Estimates, from a fitted model

Columns: ML-estimated band gap [eV]; ML-estimated bulk modulus B [GPa]; ML-estimated indentation hardness [GPa]; ML-estimated formation enthalpy [eV/atom]
Bi2Ag4Se3I4 | 1.2 26 0.69 -0.32
Nd1.2La0.8Se3 | 1.6 69 2.6 -2.19
Zn7SrTe2Se6 | 2.2 55 1.8 -0.93
CsCdI2.25Br0.75 | 3.3 14 0.59 -1.26
PbTl4S3 | 0.8 24 0.64 -0.38
Na0.2Ag1.8NiSnSe4 | 0.9 43 1.5 -0.33
Sb2O2.78Se0.22 | 2.7 30 2.6 -1.37
K0.4Rb0.6S2 | 2.4 14 1.0 -0.81